Predictions of a model fitted to DFT for materials that may not exist:

ML-r2SCAN+rVV10 with HSE06 band edges run on indium(101)–1L-TiS3 interface (remark: this method failed a lab check) finished: electron Schottky barrier = 0.18 eV
ML-r2SCAN+rVV10 with HSE06 band edges run on hafnium(10-10)–1L-BiOBr interface (remark: this method failed a lab check) finished: electron Schottky barrier = -0.71 eV
ML-r2SCAN+rVV10 with HSE06 band edges run on tantalum nitride (100)–1L-InSe interface (remark: this method failed a lab check) finished: electron Schottky barrier = 0.59 eV
ML-r2SCAN+rVV10 with HSE06 band edges run on gold(110)–1L-arsenene interface (remark: this method failed a lab check) finished: electron Schottky barrier = 0.65 eV
ML-r2SCAN+rVV10 with HSE06 band edges run on tantalum(110)–1L-WSSe (S side down) interface (remark: this method failed a lab check) finished: electron Schottky barrier = 0.69 eV
ML-r2SCAN+rVV10 with HSE06 band edges run on hafnium ditelluride–1L-SnO interface (remark: this method failed a lab check) finished: electron Schottky barrier = 2.63 eV
ML-r2SCAN+rVV10 with HSE06 band edges run on molybdenum(111)–1L-ZrS2 interface (remark: this method failed a lab check) finished: electron Schottky barrier = 0.53 eV
ML-r2SCAN+rVV10 with HSE06 band edges run on cobalt disilicide (110)–1L-GeSe interface (remark: this method failed a lab check) finished: electron Schottky barrier = 1.11 eV
ML-r2SCAN+rVV10 with HSE06 band edges run on Pt3Sn(111)–1L-Sb2Te3 interface (remark: this method failed a lab check) finished: electron Schottky barrier = -0.02 eV
ML-r2SCAN+rVV10 with HSE06 band edges run on niobium disulfide–1L-ZrS3 interface (remark: this method failed a lab check) finished: electron Schottky barrier = 1.46 eV
ML-r2SCAN+rVV10 with HSE06 band edges run on monolayer ZrS2 on Rh(111) (remark: this method failed a lab check) finished: electron Schottky barrier = 0.64 eV
ML-r2SCAN+rVV10 with HSE06 band edges run on zirconium silicon sulfide–1L-MoSSe (Se side down) interface (remark: this method failed a lab check) finished: electron Schottky barrier = 1.25 eV
ML-r2SCAN+rVV10 with HSE06 band edges run on monolayer SnSe on Pb(111) (remark: this method failed a lab check) finished: electron Schottky barrier = 0.59 eV
ML-r2SCAN+rVV10 with HSE06 band edges run on monolayer TiS3 on ZrSiTe (remark: this method failed a lab check) finished: electron Schottky barrier = 0.37 eV
ML-r2SCAN+rVV10 with HSE06 band edges run on monolayer BiOI on NiSi2(111) (remark: this method failed a lab check) finished: electron Schottky barrier = -0.25 eV
ML-r2SCAN+rVV10 with HSE06 band edges run on cadmium(0001)–1L-GeS interface (remark: this method failed a lab check) finished: electron Schottky barrier = 0.75 eV
ML-r2SCAN+rVV10 with HSE06 band edges run on monolayer WSSe (Se side down) on TiTe2 (remark: this method failed a lab check) finished: electron Schottky barrier = 1.63 eV
ML-r2SCAN+rVV10 with HSE06 band edges run on osmium(0001)–1L-PtTe2 interface (remark: this method failed a lab check) finished: electron Schottky barrier = 1.02 eV
ML-r2SCAN+rVV10 with HSE06 band edges run on PtTe–1L-PbI2 interface (remark: this method failed a lab check) finished: electron Schottky barrier = 0.56 eV
ML-r2SCAN+rVV10 with HSE06 band edges run on PtTe–1L-PtSe2 interface (remark: this method failed a lab check) finished: electron Schottky barrier = 0.84 eV
ML-r2SCAN+rVV10 with HSE06 band edges run on platinum(100)–1L-GaS interface (remark: this method failed a lab check) finished: electron Schottky barrier = 1.11 eV
ML-r2SCAN+rVV10 with HSE06 band edges run on silver(110)–1L-Sb2Te3 interface (remark: this method failed a lab check) finished: electron Schottky barrier = -0.32 eV
ML-r2SCAN+rVV10 with HSE06 band edges run on monolayer antimonene on ZrSiS (remark: this method failed a lab check) finished: electron Schottky barrier = 1.28 eV
ML-r2SCAN+rVV10 with HSE06 band edges run on monolayer PdSe2 on Mg(0001) (remark: this method failed a lab check) finished: electron Schottky barrier = 0.91 eV